Estimated by a model fitted to DFT

We ran surrogate r²SCAN on scandium hopping between interstitial positions in silicon carbide in F-43m (3C, triply positive) and found that its migration barrier is 2.85 eV.